Estimates, from a fitted model

- LaLiGeS₄: ML-estimated minimum direct gap ~ 3.1 eV